Machine-learning estimates, not calculations

| Compound | Symmetry | System | Theory | Remark | Result |
|---|---|---|---|---|---|
| SiGe, ordered as zinc blende (the real alloy is random) | - | C on Ge's site next to Sc on Ge's site | ML-predicted HSE06 | - | binding energy (positive if they attract) (Fermi level at the conduction band's bottom) 0.35 eV |
| wurtzite GaN | - | nearest-neighbor pair of an oxygen atom at an interstitial site and substitutional silicon on the gallium sublattice | ML-predicted HSE06 | - | binding energy (positive if they attract) (Fermi level at mid-gap) 0.29 eV |
| wurtzite ZnO | - | lutetium replacing a zinc atom paired with a vacant zinc site | estimated HSE06 | - | energy gain upon Lu_Zn(+1) + v_Zn(0) → Lu_Zn–v_Zn(+1) 0.48 eV |
| α-quartz SiO2 | - | Be interstitial immediately neighbouring the Zr-on-Si substitution | ML-predicted HSE06 | shallow levels aren't counted | 0/-1 ionization level above the VBM 7.52 eV |
| diamond | - | O_C–V_C complex with charge +1 | ML-estimated r2SCAN | - | migration barrier 6.52 eV |
| Mo | Im-3m | Hf_Mo with a neighbouring V_Mo, bcc | ML-r2SCAN | - | kinetic barrier to long-range diffusion 1.61 eV |
| zinc-blende GaAs | F-43m | F at an As site beside C in place of one As atom | ML-predicted HSE06 | shallow levels aren't counted | transition level above valence band (0/-1) 0.96 eV |
| β-Ga2O3 | - | Fe on Ga's site next to interstitial K | ML-predicted HSE06 | - | binding energy (Fermi level at the conduction band's bottom) 0.7 eV |